Surrogate-model predictions

formula, space group, case, method, result
α-Al2O3, R-3c, F on O's site next to interstitial Co, ML-HSE06 hybrid DFT, binding energy for E_F at the CBM (> 0 is attractive) 1.52 eV
Si, -, Pt-Si pair (Pt_{Si}–Si_{i}), estimated HSE06 hybrid DFT, binding energy for Pt_{Si}[0] + Si_{i}[+2] -> (Pt_{Si}-Si_{i})[+2] (> 0 is attractive) 1.85 eV
zinc-blende GaP, F-43m, vacancy of Ga next to interstitial C, ML-HSE06 hybrid DFT, binding energy for v_{Ga}[-2] + C_{i}[0] -> (v_{Ga}-C_{i})[-2] (> 0 is attractive) 2.25 eV
cubic Y2O3, Ia-3, C on O's site next to Ge on Y's site, ML-HSE06 hybrid DFT, binding energy for neutral defects (> 0 is attractive) 3.4 eV
alpha-quartz SiO2, -, Ag-Al pair (Ag_{Si}–Al_{Si}), ML-predicted HSE06 hybrid DFT, binding energy for Ag_{Si}[-3] + Al_{Si}[-1] -> (Ag_{Si}-Al_{Si})[-4] (> 0 is attractive) -2.16 eV
4H-SiC, -, Be-N pair (Be_{Si}–N_{i}), ML-HSE06 hybrid DFT, binding energy for Be_{Si}[-1] + N_{i}[+1] -> (Be_{Si}-N_{i})[0] (> 0 is attractive) 2.85 eV
h-BN, -, N-F pair (N_{B}–F_{i}), surrogate HSE06 hybrid DFT, binding energy for neutral defects (> 0 is attractive) 3.95 eV
monoclinic HfO2, P21/c, Zr on Hf's site next to interstitial H, ML-predicted HSE06 hybrid DFT, binding energy for neutral defects (> 0 is attractive) 0.21 eV
MgO, -, Mg self-interstitial paired with an interstitial vanadium atom, ML-estimated HSE06 hybrid DFT, binding energy for Mg_{i}[+2] + vanadium_{i}[0] -> (Mg_{i}-vanadium_{i})[+2] (> 0 is attractive) 0.83 eV
hexagonal La2O3, P-3m1, Ta on La's site next to a vacancy of O, ML-HSE06 hybrid DFT, binding energy for Ta_{La}[-2] + v_{O}[-2] -> (Ta_{La}-v_{O})[-4] (> 0 is attractive) 0.8 eV
AlN, -, Se-Sn pair (Se_{N}–Sn_{Al}), ML-predicted HSE06 hybrid DFT, binding energy for Se_{N}[+1] + Sn_{Al}[+1] -> (Se_{N}-Sn_{Al})[+2] (> 0 is attractive) -0.71 eV
beta-Ga2O3, C2/m, Ge-F pair (Ge_{Ga}–F_{i}), estimated HSE06 hybrid DFT, binding energy for Ge_{Ga}[+1] + F_{i}[0] -> (Ge_{Ga}-F_{i})[+1] (> 0 is attractive) -0.07 eV
m-ZrO2, -, La-O pair (La_{Zr}–O_{i}), surrogate HSE06 hybrid DFT, binding energy for E_F at the CBM (> 0 is attractive) 0.16 eV
bixbyite In2O3, Ia-3, Cl on O's site next to Mo on In's site, ML-predicted HSE06 hybrid DFT, binding energy for neutral defects (> 0 is attractive) -0.46 eV
Ge, -, Bi-Li pair (Bi_{Ge}–Li_{i}), ML-HSE06 hybrid DFT, binding energy for neutral defects (> 0 is attractive) 0.06 eV
wurtzite GaN, P63mc, Ba on Ga's site next to Mn on Ga's site, ML-estimated HSE06 hybrid DFT, binding energy for neutral defects (> 0 is attractive) 1 eV
rutile SnO2, P4_2/mnm, Nb-K pair (Nb_{Sn}–K_{i}), ML-predicted HSE06 hybrid DFT, binding energy for Nb_{Sn}[+1] + K_{i}[+1] -> (Nb_{Sn}-K_{i})[+2] (> 0 is attractive) -0.23 eV
cubic Sc2O3, -, Ag-Be pair (Ag_{Sc}–Be_{Sc}), estimated HSE06 hybrid DFT, binding energy for Ag_{Sc}[0] + Be_{Sc}[0] -> (Ag_{Sc}-Be_{Sc})[0] (> 0 is attractive) 1.16 eV
wurtzite BeO, P6_3mc, Ge-F pair (Ge_{Be}–F_{i}), ML-estimated HSE06 hybrid DFT, binding energy for E_F at midgap (> 0 is attractive) 2.01 eV
cubic BAs, F-43m, Zr on B's site next to interstitial H, estimated HSE06 hybrid DFT, binding energy for Zr_{B}[+1] + H_{i}[0] -> (Zr_{B}-H_{i})[+1] (> 0 is attractive) 0.43 eV
GaAs, -, P-Si pair (P_{Ga}–Si_{As}), ML-estimated HSE06 hybrid DFT, binding energy for neutral defects (> 0 is attractive) 1.62 eV
rutile (TiO2), -, Al-Sn pair (Al_{Ti}–Sn_{Ti}), ML-HSE06 hybrid DFT, binding energy for Al_{Ti}[+1] + Sn_{Ti}[0] -> (Al_{Ti}-Sn_{Ti})[+1] (> 0 is attractive) 0.04 eV
ZnSe, -, Li-Si pair (Li_{Zn}–Si_{Zn}), surrogate HSE06 hybrid DFT, binding energy for neutral defects (> 0 is attractive) 2.51 eV
2H-WS2, P63/mmc, interstitial H next to interstitial S, estimated HSE06 hybrid DFT, binding energy for H_{i}[-1] + S_{i}[0] -> (H_{i}-S_{i})[-1] (> 0 is attractive) 1.24 eV
CuAu-I ordered In0.5Ga0.5As, -, "Zr-C pair (Zr_{In}–C_{i}), alloy in an ordered configuration", surrogate HSE06 hybrid DFT, binding energy for neutral defects (> 0 is attractive) 0.44 eV
cubic diamond (C), -, Be-In pair (Be_{C}–In_{C}), ML-estimated HSE06 hybrid DFT, binding energy for Be_{C}[-1] + In_{C}[-1] -> (Be_{C}-In_{C})[-2] (> 0 is attractive) 1.19 eV
HfZrO4, Pc, "As on O's site next to W on Hf's site, an ordered alloy", estimated HSE06 hybrid DFT, binding energy for E_F at midgap (> 0 is attractive) 1.66 eV